These calculated values have been blurred a little, so none is exact

approximate HSE06 gives the nearest-neighbour pair of the Zr-on-Hf substitution and a single O interstitial in polar orthorhombic HfO2 (Pca21) a 0/-2 ionization level above the VBM of 2 eV.
approximate HSE06 predicts that interstitial O beside a Pt atom occupying a Si site in diamond cubic Si (Fd-3m) has a position of the +1/0 level above the VBM of -0.68 eV.
approximate HSE06 predicts that the Ga vacancy adjacent to substitutional In on the Ga site in ZB GaAs (remark: In_Ga–v_Ga can rearrange into a lower defect; v_Ga can rearrange into a lower defect) has an energy released by the reaction In_Ga(0) + v_Ga(-3) → In_Ga–v_Ga(-3) of 0.13 eV.
approximate HSE06 gives a C atom occupying an O site next to a Ti atom occupying an Al site in alpha-Al2O3 (R-3c) (remark: C_O–Ti_Al(+4) may not be converged) a transition level above valence band (+4/+3) of 1.62 eV.
approximate HSE06 gives aluminum in place of one silicon atom next to substitutional nitrogen on the oxygen sublattice in zircon (ZrSiO4) (remark: the host may rearrange around Al_Si–N_O(+2)) a transition level above valence band (+3/+2) of 1.45 eV.
approximate HSE06 gives a nearest-neighbor pair of a C interstitial and Mg substituting for Si in 4H-SiC (P63mc) (remark: Mg_Si–C_i(+2) can rearrange into a lower defect; Mg_Si–C_i can rearrange into a lower defect) a +2/+1 thermodynamic level (from VBM) of 0.51 eV.
approximate HSE06 predicts that a vacant O site as a nearest neighbour of the Li_Mg substitutional defect in MgO (Fm-3m) has a binding energy with the Fermi level at mid-gap of 0.27 eV.